Calculated results with some random noise added

1. InGaZnO4 (P2/m), nearest-neighbor pair of an extra, interstitial H atom and a F_i interstitial, an ordered alloy: approximate HSE06 (remark: F_i–H_i(+2) is lower with its parts further apart; the host may rearrange around F_i–H_i(+2)) CBM-referenced depth of ε(+2/+1) 2.67 eV
2. 4H-SiC, single Ga atom replacing Si and the Si monovacancy side by side: approximate HSE06 (remark: Ga_Si–v_Si(-1) can rearrange into a lower defect; Ga_Si–v_Si can rearrange into a lower defect) distance of the -1/-2 level below the conduction band 1.26 eV